Estimates, from a fitted model

compound | ML-estimated phononic thermal conductivity [W m⁻¹ K⁻¹]
Ru4GdSb12: 1.90
GeSc3InTe7: 0.88
AgZnP: 1.34
SnFeLa: 3.39
Cs2Se: 0.83
La3SiLiPd7: 1.35
BiTeIr: 5.9
LiZn0.42Ga0.58: 3.26
Ta0.81Co0.9Ni0.1Sb: 2.50
Rb7TaSb4: 0.412
Cr2AsP: 12.6
HoPd0.874Ni0.046Sb (F-43m, #216): 3.67
CdSbS3: 1.01
SbGeIr3: 3.43
Be6Te2Mn: 11.6
Nb0.03Ta0.97Se: 6.6
Sr0.8Sn0.2S: 1.95
FeGeS3: 5.1
SeAl3: 3.83
Fe5B0.7P2.3: 5.6
Ba2TeSe: 4.61
Bi2Mg2La: 4.86
Mn3TiSe4O10: 2.22
Sb6OsPd: 1.66